According to ML-DFT-r2SCAN, Zn2SiAs5 (space group I-42m) has an interband imaginary permittivity ε″ at 3 eV of 9.0.
According to ML-DFT-r2SCAN, La1 Pt1 Zn2 (space group R3m, rhombohedral) has an interband imaginary permittivity ε″ at 3 eV of 9.1.
At the ML-DFT-r2SCAN level, Os1 Sb4 Se4 Si6 Sn1 (space group P4/mmm, tetragonal) shows an interband imaginary permittivity ε″ at 3 eV of 21.2.
According to ML-DFT-r2SCAN, Al1 Ca1 Sr1 (space group P63/mmc, hexagonal) has an interband imaginary permittivity ε″ at 3 eV of 5.31.
At the ML-DFT-r2SCAN level, Co6 La12 Ti1 (space group Cm, monoclinic) shows an interband imaginary permittivity ε″ at 3 eV of 14.1.
At the ML-DFT-r2SCAN level, B6 Cd2 Ir1 Mo8 Si2 (space group Cm, monoclinic) shows an interband imaginary permittivity ε″ at 3 eV of 19.2.
At the ML-r2SCAN+U level, O32 U3 W1 Zr12 (space group Im-3m, cubic) shows an interband imaginary permittivity ε″ at 3 eV of 0.712.
According to ML-DFT-r2SCAN, Ca4Pt3Si (space group Pmm2) has an interband imaginary permittivity ε″ at 3 eV of 9.7.